* Al$_2$CaSi$_2$O$_8$ (P-1), Al$_{Si}$ defect, in the growth that favours it most: ML-r²SCAN with HSE06 band edges (remark: further charges may be stable) midgap formation energy 0.78 eV